Estimated by a model fitted to DFT

With ML-r2SCAN+rVV10, we obtain for Cr(110) deposited on delafossite-structured PtCoO$_{2}$(01$\bar{1}$2) (remark: this method has passed no lab check, and failed one on pairs that react) a work of separation of 3.7 J m⁻².